All values below are estimates from a machine-learned model of what the named method would give, not calculations or measurements. Some random noise has been added.

For the neutral-state binding energy for an extra Pt atom on the monolayer immediately neighbouring one Cl atom in place of a host Se atom in monolayer MoSe2, the estimated HSE06 value is 2.4 eV.
At the estimated HSE06 level, the neutral complex binding energy for vanadium substituting for W and one Re atom in place of a host W atom in adjacent positions in the monolayer WSe2 lattice is 0.84 eV.
Going by estimated HSE06, the neutral complex binding energy for the nearest-neighbour pair of H on the Si sublattice and Ca on the Si sublattice in silicon should be about 3.18 eV.
For the Ru(0001)/γ-LiAlO2-type LiAlO2(100) boundary decorated with C at 0.87 monolayer coverage (remark: this method failed a lab check: a work of adhesion's change between two substrates), the estimated r2SCAN+rVV10 interfacial work of separation is about 0.4 J/m2.
The predicted work of separation after relaxation for Pb(001) on Sn-ended 211 MAX-type Zr2SnC(0001) with 2.2e14 atoms/cm² of F where the two meet (remark: not checked against measurements), using estimated r2SCAN, is 0.57 J/m2.
For the trapping energy (energy released when the neutral cluster binds one more neutral interstitial) for the complex formed when a single Ru interstitial joins the vacancy-centred P4V cluster in Ge (Fd-3m), the estimated HSE06 value is about 3.5 eV.
For a defect pair in Ge with one Zr atom in place of a host Ge atom next to Te on a host lattice site, the pair binding strength (energy by which the neutral pair lies below its separate neutral constituents) at the estimated HSE06 level of theory is 1.6 eV.
The entry for the Sc-on-Si substitution directly beside a substitutional Fe atom in Si (remark: all defects neutral) records the estimated HSE06 binding energy as 1.79 eV.
Within estimated HSE06, the binding energy of the added interstitial for the dopant-decorated vacancy CV in germanium with the Mn interstitial attached (remark: all defects neutral) comes to about 4.48 eV.
The estimated HSE06 prediction for the cumulative binding energy of the Mg2Bi2V cluster in Ge (remark: all defects neutral) is 6.04 eV.
Estimated r2SCAN+rVV10 film-substrate work of separation (including relaxation, with the impurity remaining on the surface where it is more stable) for the NiAl(110)/MoC(10-10) (tungsten carbide structure) interface with Cl impurities at 1.1e15 cm⁻² (remark: this method has passed no lab check, and failed one on pairs that react): 0.44 J/m².
The complex binding energy (sum of the two neutral formation energies minus that of the neutral pair) for S occupying one Si site as a nearest neighbour of one Pt atom in place of a host Si atom in SiGe, according to estimated HSE06, is about 1.5 eV.
